A fitted model's guesses for known or invented materials (not calculations):

With ML-PBEsol, we obtain for a (01-11)-oriented Sc2Ti3N4 surface (P-3m1, No. 164) a work function φ of 3.0 eV.
Calculations on a (110)-oriented RaY2Ti4Se4O4 surface (I4/mmm, No. 139) with ML-r2SCAN yield a work function φ of 2.9 eV.
With ML-r2SCAN, we obtain for a (101)-oriented NbRuGe surface (Pnma, No. 62) a work function φ of 4.3 eV.
Calculations on the (110) surface of LaHfRu2 (P4/mmm) with ML-r2SCAN yield a work function φ of 3.3 eV.